Estimated by a model fitted to DFT

crystal	symmetry	case	method	remark	result
wurtzite AlN	P63mc, No. 186	P-for-N substitution adjacent to the N vacancy	surrogate HSE06	shallow levels aren't counted	charge-state transition level (0/-) referenced to the VBM 4.51 eV
monoclinic HfO2	P21/c	Be on Hf's site next to Y on Hf's site	ML-HSE06	shallow levels aren't counted	charge-state transition level (-/3-) referenced to the VBM 1.92 eV
alpha-quartz SiO2	P3221	Sn on Si's site next to interstitial K	surrogate HSE06	shallow levels aren't counted	charge-state transition level (+/-) referenced to the VBM 4.98 eV